Surrogate-model predictions:

CsInI4 (P21/c) was studied in ML-HSE06, where its predicted bandgap energy equals 3.29 eV.
TlTaSi3O9 (P-6c2) was studied in ML-HSE06, where its predicted bandgap energy equals 5.55 eV.
LiLu2VO6 (Cc) was studied in ML-G0W0 with spin-orbit coupling, where its predicted bandgap energy equals 4.88 eV.
Within ML-HSE06, ZnBaF5 (P-1) is found to have a predicted bandgap energy of 1.49 eV.
Within ML-HSE06, HgMo3S6 (R-3m) is found to have a predicted bandgap energy of 0.84 eV.
ZrNTe (P4/nmm) was studied in ML-HSE06, where its predicted bandgap energy equals 0.00 eV.
Within ML-HSE06, Ba2(OH)2IBr (Cm) is found to have a predicted bandgap energy of 5.14 eV.
Within ML-HSE06, Y2LaSb3 (P-3m1) is found to have a predicted bandgap energy of 0.00 eV.
Pt3FrC32S16F48 (P-1) was studied in ML-HSE06, where its predicted bandgap energy equals 0.43 eV.
Sc4O4Se3 (Amm2) was studied in ML-HSE06, where its predicted bandgap energy equals 1.35 eV.
Within ML-HSE06, SrGa10Ag3PS20 (P21) is found to have a predicted bandgap energy of 2.84 eV.
Within ML-HSE06, Ni4Al6O13 (R-3) is found to have a predicted bandgap energy of 4.99 eV.
Within ML-HSE06, C13H13BrN2O5 (P21) is found to have a predicted bandgap energy of 3.65 eV.
LiBiHf2N4 (Aea2) was studied in ML-HSE06, where its predicted bandgap energy equals 1.60 eV.
Within ML-HSE06, KLa2U3Sb3S9 (P-1) is found to have a predicted bandgap energy of 0.05 eV.
Within ML-HSE06, Cr4BBr6 (Pbam) is found to have a predicted bandgap energy of 1.19 eV.
NiScFeO4 (Imma) was studied in ML-HSE06, where its predicted bandgap energy equals 3.04 eV.
Within ML-HSE06, Rb2CdReO6 (Fm-3m) is found to have a predicted bandgap energy of 0.00 eV.
Within ML-HSE06, NpPaBi6W3O24 (Pmna) is found to have a predicted bandgap energy of 2.10 eV.
Li2Ge2Te3 (P-3m1) was studied in ML-DD-RSH-CAM with spin-orbit coupling, where its predicted bandgap energy equals 1.11 eV.
LiZnC2SN3 (Cmc21) was studied in ML-HSE06, where its predicted bandgap energy equals 4.77 eV.
Ca2MgTa2Sn2N2O9 (C2/c) was studied in ML-HSE06, where its predicted bandgap energy equals 3.86 eV.
CaZrO3 (Pnma) was studied in ML-HSE06, where its predicted bandgap energy equals 5.65 eV.
Mg2GaVO6 (R3) was studied in ML-HSE06, where its predicted bandgap energy equals 3.50 eV.